Output of a DFT surrogate (not calculations).

Sr₂Y₆BiRh₆Au₂ in R-3m was studied in ML-r2SCAN, where its average acoustic velocity equals 2.17 km s⁻¹.
Within ML-r²SCAN+rVV10, indium rhodium antimonide (In₃RhSb₄) in I-42m is found to have an average acoustic velocity of 2.03 km s⁻¹.
Within ML-r2SCAN, chromium indium sulfide (Cr₃In₂S₂) in R-3m is found to have an average acoustic velocity of 2.91 km s⁻¹.
copper titanium telluride (Cu₃TiTe₄) in P-43m was studied in ML-r²SCAN+rVV10, where its average acoustic velocity equals 1.79 km s⁻¹.
Mn₃Mo₃Se₈S₄ in Cmm2 was studied in ML-r²SCAN+rVV10, where its average acoustic velocity equals 2.30 km s⁻¹.
Within ML-r2SCAN, manganese niobium oxide (MnNbO₄) in C2/c is found to have an average acoustic velocity of 4.01 km s⁻¹.
Within ML-r2SCAN, intermetallic FePtZn₆ in P4/mmm is found to have an average acoustic velocity of 2.38 km s⁻¹.
Within ML-r2SCAN, intermetallic Nb₅FeRu₂ in I4/mmm is found to have an average acoustic velocity of 3.15 km s⁻¹.
La₂Rh₄Ge₃Si in P-4m2 was studied in ML-r2SCAN, where its average acoustic velocity equals 2.73 km s⁻¹.
Al₅Zn₅OsRuPt₈ in Cm was studied in ML-r2SCAN, where its average acoustic velocity equals 2.67 km s⁻¹.
ordered Ga₀.₅Al₀.₅ in P6/mmm was studied in ML-r2SCAN, where its average acoustic velocity equals 2.07 km s⁻¹.
scandium zirconium oxide (Sc₄Zr₃O₁₂) in P-1 was studied in ML-r2SCAN, where its average acoustic velocity equals 4.64 km s⁻¹.
Hf₂Ga₂SeS in P4/nmm was studied in ML-r2SCAN, where its average acoustic velocity equals 2.78 km s⁻¹.
Within ML-r2SCAN, V₂Pb₃S₄O₄ in P2₁/c is found to have an average acoustic velocity of 1.67 km s⁻¹.
Within ML-r2SCAN, intermetallic YPd₅Ga in P4/mmm is found to have an average acoustic velocity of 2.52 km s⁻¹.
Within ML-r2SCAN, intermetallic Y₂PtCuGa₄ in Amm2 is found to have an average acoustic velocity of 3.08 km s⁻¹.
Within ML-r2SCAN, La2GdAu2 in P4/mbm is found to have an average acoustic velocity of 1.35 km s⁻¹.
Within ML-r2SCAN, yttrium manganese carbide (Y₂Mn₁₇C₂) in P1 is found to have an average acoustic velocity of 3.54 km s⁻¹.
Within ML-r2SCAN, Ca3RhIr2ZnIn2 in C2/c is found to have an average acoustic velocity of 2.16 km s⁻¹.
SrNiCuGe2 in I-4m2 was studied in ML-r2SCAN, where its average acoustic velocity equals 2.81 km s⁻¹.
radium calcium fluoride (Ra₂CaF₆) in P-1 was studied in ML-r²SCAN+U, where its average acoustic velocity equals 2.33 km s⁻¹.
intermetallic Mg₄Pd₃Cu in R-3m was studied in ML-r2SCAN, where its average acoustic velocity equals 2.53 km s⁻¹.
Within ML-r2SCAN, Sr₁₈Mg₂Nb₁₀MoO in P-42₁m is found to have an average acoustic velocity of 2.23 km s⁻¹.
yttrium tungsten ruthenium boride (Y₂WRu₅B₂) in P4/mbm was studied in ML-r2SCAN, where its average acoustic velocity equals 3.60 km s⁻¹.